ZnxCd1−xSe (x = 0.5625)/Zn0.6875Cd0.3125S0.125Se0.625Te0.25 heterojunction, coherently strained to (001)-oriented InP; ML-HSE06 + SOC (remark: this method failed a lab check); electron barrier from the first layer into the second 0.18 eV